Predictions of a model fitted to DFT (not first-principles results):

* A-type Dy2O3, vanadium on the Dy site, in the growth limit that most favours this defect: ML-r2SCAN with HSE06 band edges (remark: further charges may be stable) formation energy with Fermi level in mid gap 1.35 eV
* Bi2O3 in P-421c, W on Bi's site, in the growth that favours it most: ML-r2SCAN with HSE06 band edges (remark: further charges may be stable) formation energy with Fermi level in mid gap 0.60 eV
* cubic RuFeHfGe in F-43m, no. 216, vacancy on the Ge sublattice (V_Ge), in the growth limit that most favours this defect: ML-r2SCAN with HSE06 band edges (remark: further charges may be stable) formation energy with Fermi level in mid gap 2.18 eV
* CaSO4 in Cmcm, P on O's site, in the growth that favours it most: ML-r2SCAN with HSE06 band edges (remark: further charges may be stable) formation energy with Fermi level in mid gap 5.89 eV
* ScNbO4 in P2/c, N on O's site, in the growth that favours it most: ML-r2SCAN with HSE06 band edges (remark: further charges may be stable) formation energy with Fermi level in mid gap 2.06 eV
* monoclinic CdCa5S6 in C2/m, no. 12, In on the Cd site (In_Cd), in the growth limit that most favours this defect: ML-r2SCAN with HSE06 band edges (remark: further charges may be stable) formation energy with Fermi level in mid gap -0.05 eV
* orthorhombic ordered Cd0.2Zn0.8Se0.8S0.2 in Imm2, no. 44, vanadium on the Cd site, in the growth limit that most favours this defect: ML-r2SCAN with HSE06 band edges (remark: further charges may be stable) formation energy with Fermi level in mid gap 0.93 eV
* orthorhombic ordered Mg0.25Cd0.75O in Amm2, no. 38, vacancy on the Cd sublattice (V_Cd), in the growth limit that most favours this defect: ML-r2SCAN+rVV10 with HSE06 band edges (remark: further charges may be stable) formation energy with Fermi level in mid gap 4.14 eV
* monoclinic LuLa2Ba6Sb3O18 in P2, no. 3, C on the Sb site (C_Sb), in the growth limit that most favours this defect: ML-r2SCAN with HSE06 band edges (remark: further charges may be stable) formation energy with Fermi level in mid gap 2.38 eV
* orthorhombic ZnCu2GeSe2S2 in Pmn21, no. 31, Cr on the Zn site (Cr_Zn), in the growth limit that most favours this defect: ML-r2SCAN with HSE06 band edges (remark: further charges may be stable) formation energy with Fermi level in mid gap 1.12 eV
* BAs in F-43m, interstitial Ag, in the growth that favours it most: ML-r2SCAN with HSE06 band edges (remark: further charges may be stable) formation energy with Fermi level in mid gap 6.02 eV
* tetragonal MgSr4O5 in I4/m, no. 87, Li on the Mg site (Li_Mg), in the growth limit that most favours this defect: ML-r2SCAN with HSE06 band edges (remark: further charges may be stable) formation energy with Fermi level in mid gap -0.68 eV